Surrogate-model predictions

We ran ML-HSE06 on a nearest-neighbor Ta(Zn)–La(Zn) pair in zinc-blende ZnS (remark: shallow levels aren't counted) and found that its (+/0) defect level above the top of the valence band is 2.67 eV.